Rough figures, taken from calculations and perturbed at random

monoclinic HfO2 in P21/c, complex of tantalum at a hafnium site and a N_i interstitial
functional: approximate HSE06
remark: Ta_Hf–N_i(-2) can rearrange into a lower defect; Ta_Hf–N_i can rearrange into a lower defect; N_i(-3) can rearrange into a lower defect; the host may rearrange around N_i(-3); N_i can rearrange into a lower defect
binding energy (positive if they attract) (Ta_Hf(+1) + N_i(-3) → Ta_Hf–N_i(-2)): 1.07 eV